# Approximate values from a learned model for materials that may not exist

Y–B glass (25 at.% Y and 75 at.% B, ρ = 2.310 g/cm³) | ML-r2SCAN+rVV10 (remark: a learned potential made the glass) | Young modulus 182 GPa
silicon boron magnesium oxynitride glass (B/(Si+B+Mg) = 0.21, Mg/(Si+B+Mg) = 0.16, N/(N+O) = 0.51) | ML-r2SCAN+rVV10 (remark: a learned potential made the glass) | Young modulus 138 GPa
aluminum strontium boron oxynitride glass (Sr/(Al+Sr+B) = 0.28, B/(Al+Sr+B) = 0.07, N/(N+O) = 0.05) | ML-r2SCAN+rVV10 (remark: a learned potential made the glass) | Young modulus 90 GPa
Zr–Al–N glass (60 at.% Zr, 30 at.% Al and 10 at.% N) | ML-r²SCAN (remark: a learned potential made the glass; the modulus is about 15% above a fully relaxed glass's) | Young modulus 114 GPa
As0.16Te0.34Se0.5 glass | ML-r2SCAN+rVV10 (remark: a learned potential made the glass) | Young modulus 16.1 GPa
amorphous In44Ga33Sn12Te11 oxide | ML-r2SCAN+rVV10 (remark: a learned potential made the glass) | Young modulus 104 GPa
Al0.39Si0.28H0.33 glass (ρ = 2.331 g/cm³) | ML-r2SCAN+rVV10 (remark: a learned potential made the glass) | Young modulus 102 GPa
Zn0.39P0.31Si0.3O1.765 glass | ML-r2SCAN+rVV10 (remark: a learned potential made the glass) | Young modulus 59 GPa